Estimates for ideal, clean interfaces

formula  functional  remark  work of separation [J/m^2]
tetragonal TiGa3(101)/hexagonal Sm(0001) junction  ML-estimated r2SCAN+rVV10  -  2.7
Re(0001)/fluorite-structured CaF2(111)  ML-estimated r2SCAN+rVV10  this method failed a lab check: a work of adhesion's change between two substrates  0.55
I4/mmm TaNi2(001) on Fdd2 TiP2S6(110)  ML-estimated r2SCAN+rVV10  this method failed a lab check: work of separation  2.35
cubic TaN(100)/monoclinic Pd5B2(201) junction  ML-estimated r2SCAN+rVV10  -  2.71
orthorhombic ThSe2(001)/cubic Li2O(111) junction  ML-estimated r2SCAN+rVV10  -  0.85
P21/m TaS3(10-1) on P6/mmm ZrB2(11-20)  ML-estimated r2SCAN+rVV10  -  1.24
hexagonal Cd(10-10)/trigonal TiSe2(0001) junction  ML-estimated r2SCAN+rVV10  -  0.67
cubic AlAs(100)/cubic Rb3AuO(100) junction  ML-estimated r2SCAN+rVV10  -  1.2
K(110)/FeB-structured TiSi(110)  ML-estimated r2SCAN+rVV10  this method has passed no lab check, and failed one on pairs that react  0.94
hexagonal Os(10-11)/hexagonal ZrNi3(10-10) junction  ML-estimated r2SCAN+rVV10  -  5.43
orthorhombic CaAg(001)/cubic CoAl(110) junction  ML-estimated r2SCAN+rVV10  -  2.16
orthorhombic Sr2SnS4(100)/tetragonal Rb2HgO2(101) junction  ML-estimated r2SCAN+rVV10  -  0.75